ML estimates for known or invented materials

SrY2Ga6Co4Pd3 (space group I-42m), (001) surface | ML-DFT-r2SCAN | surface energy: 1.1 J/m2
Zn2In (space group P63/mmc), (20-23) surface | ML-DFT-r2SCAN | surface energy: 0.5 J/m2
tetragonal ZnY2In2O7(100) surface (space group P42/mnm, no. 136) | ML-DFT-r2SCAN | surface energy: 1.2 J/m2
Mn14Bi4O5F41 (space group Imma), (121) surface | ML-DFT-r2SCAN | surface energy: 0.4 J/m2